Properties predicted by machine learning for known or invented materials:

Compound	Symmetry	Functional	Predicted band gap Eg [eV]
HgLu4S2	Cmcm	ML-r2SCAN	0.00